Surrogate-model predictions

At the surrogate r2SCAN+rVV10 level, orthorhombic Ti3B4(001) deposited on cubic InSb(110) (remark: this method failed a lab check: work of separation) shows an ideal work of separation (W_sep) of 1.94 J/m^2.

At the surrogate r2SCAN+rVV10 level, orthorhombic Mo2C(010) deposited on orthorhombic AlInN2(010) [wurtzite (10-10)] (remark: this method failed a lab check: work of separation) shows an ideal work of separation (W_sep) of 3.23 J/m^2.

According to surrogate r2SCAN+rVV10, C15 PrPt2(100) deposited on cubic PtAl(100) has an ideal work of separation (W_sep) of 2.85 J/m^2.

According to surrogate r2SCAN+rVV10, cubic Fe(110) deposited on cubic NdB6(111) has an ideal work of separation (W_sep) of 3 J/m^2.

According to surrogate r2SCAN+rVV10, Pm-3m NbRh3(111) on P21/c MoO2(100) has an ideal work of separation (W_sep) of 2.74 J/m^2.

According to surrogate r2SCAN+rVV10, Pt(111) on Ta2Si(101) (CuAl2 structure) (remark: this method has passed no lab check, and failed one on pairs that react) has a separation work of 5.17 J/m^2.

According to surrogate r2SCAN+rVV10, Fm-3m Co(100) on Pbcn V2C(010) has an ideal work of separation (W_sep) of 4.55 J/m^2.

At the surrogate r2SCAN+rVV10 level, Im-3m Na(110) on I4/mcm Mo2B(211) shows an ideal work of separation (W_sep) of 1.43 J/m^2.

According to surrogate r2SCAN+rVV10, BaSO4(100) (baryte type) covered by Zr(0001) (remark: this method failed a lab check: a work of adhesion's change between two substrates) has a separation work of 1.15 J/m^2.

According to surrogate r2SCAN+rVV10, Cu3Au-type VIr3(110) deposited on tetragonal CuInS2(110) (remark: this method failed a lab check: work of separation) has an ideal work of separation (W_sep) of 2.86 J/m^2.

At the surrogate r2SCAN+rVV10 level, tetragonal TaMoN(001) deposited on cubic ScAs(100) shows an ideal work of separation (W_sep) of 1.28 J/m^2.

At the surrogate r2SCAN+rVV10 level, P-62m Pd2Si(0001) on P6/mmm SrPd5(10-10) shows an ideal work of separation (W_sep) of 3.34 J/m^2.

According to surrogate r2SCAN+rVV10, tetragonal ZrAl3(001) deposited on tetragonal ZrS(001) has an ideal work of separation (W_sep) of 1 J/m^2.

According to surrogate r2SCAN+rVV10, cubic TaIr3(100) deposited on cubic PbSe(100) (remark: this method failed a lab check: work of separation) has an ideal work of separation (W_sep) of 2.41 J/m^2.

According to surrogate r2SCAN+rVV10, P-31m Ta2N(10-10) on P2/c InTaO4(010) (remark: this method failed a lab check: work of separation) has an ideal work of separation (W_sep) of 3.24 J/m^2.

At the surrogate r2SCAN+rVV10 level, FeB-type TiB(101) deposited on body-centered cubic Na(110) shows an ideal work of separation (W_sep) of 1.42 J/m^2.